Within ML-DFT-r2SCAN, a ZrRuSi/AlN(000-1) Schottky junction is found to have an interface energy per unit area of 2.05 J/m2.
Br solute in hcp Co at 800 K was studied in ML-DFT-r2SCAN, where its Gibbs free energy of grain boundary segregation equals -1.09 eV.
Within an ML model of a dielectric-dependent hybrid + spin-orbit coupling, β-Ga1.5In0.5O3/β-Al1.25In0.25Ga0.5O3, (−201) orientation, at the in-plane lattice constant of β-In0.5Ga1.5O3 (remark: this method failed a lab check) is found to have a valence band step from the second layer to the first layer of 0.35 eV.
the BaZrO3(100) [Pm-3m]/SiO2(01-11) [P3221] interface was studied in ML-r²SCAN+rVV10 with HSE06 band edges, where its valence band step from the substrate to the film equals 1.70 eV.